Estimates, from a fitted model

Columns: ML-estimated bulk modulus [GPa]; ML-estimated formation enthalpy [eV/at.]
CrRu2 | 256, 0.06
Cs4Ge2Ru3Cl21 | 13.3, -1.31
SbBiO3 | 43.0, -1.36
Ca5Cr2HfS16Si3 | 52, -1.55
LaO2 | 146, -3.27
Br3Li | 11.3, -0.93
La0.08In0.92N | 129, -0.20
In2S2Se | 33.5, -0.70
GaIr3V2 | 254, -0.43
Ir5Sn4 [I41/a] | 182, -0.25
Cd0.1Mg0.9 [Cmcm] | 36.7, -0.03
Ga4In2O9 | 182, -2.14
aluminium(II) oxide | 127, -2.82
FeO3Se | 66, -1.21
MgH6C2 | 20.0, -0.16
W0.005Au0.995 | 176, 0.04